Estimates, from a fitted model

For each compound: ML-estimated bandgap [eV]; ML-estimated shear modulus [GPa]; ML-estimated Debye temperature Θ_D [K]
Te0.97Se0.03O2: 3.5, 20.6, 240
Cd₀.₂Ga₀.₆₅Sb₀.₈Te₀.₃₅: 0.72, 24.2, 220
CdCu₂I₄: 2.8, 9.5, 130
Ge₃PO₅F: 4.2, 18.3, 290
La₀.₉₇Ba₀.₀₃VO₃ (Pnma): 1.1, 77, 460
Au₅.₁₂Ba₆Sn₁.₈₈S₁₆: 2.1, 16.6, 190
NdNiS₂.₈₅O₀.₁₅: 0.71, 40.7, 330
Pb₄SBr₆: 2.8, 9.8, 120
Cu₃N₀.₉Cl₀.₁O₀.₃₉₆: 1.7, 25.4, 250
HgPbI₃: 2.0, 7.7, 100
Cu₂ZnSnS₁.₁₆Se₂.₈₄: 1.2, 25.7, 260
CoI₄Tl₂: 2.4, 6.1, 97
Br2O3: 3.0, 10.5, 190
P₂S₃O₁₄: 7.6, 17.9, 360
BaLi2Ge0.8Sn0.2S4: 3.4, 21.9, 290
Al0.08Cr1.92O3: 3.3, 121, 710